Estimates for ideal, clean interfaces

Compound & Functional & Remark & Work of separation (WoS) [J/m2] \\
\hline
I4/mmm SrGa4(103) on Pm-3m RuAl(110) & estimated r2SCAN+rVV10 & - & 2.8 \\
film of inverse perovskite Ti$_{3}$AlN(111) on antifluorite sodium telluride (110) & estimated r2SCAN+rVV10 & this method failed a lab check: work of separation & 1 \\
film of trigonal beryllium fluoride (10$\bar{1}$0) on cubic ruthenium monosilicide (110) & estimated r2SCAN+rVV10 & - & 0.5 \\
Pm-3m NbO(110) on Fm-3m Co2MnSn(110) & estimated r2SCAN+rVV10 & - & 2.9 \\